Crystal  Symmetry  Case  Functional  Surface energy per unit area [J m⁻²]
MoTcBr7  P-1  (010) surface  ML-r2SCAN+rVV10  0.1
HfO6Sr2Zr (210) surface  Fm-3m  -  ML-r2SCAN  1.4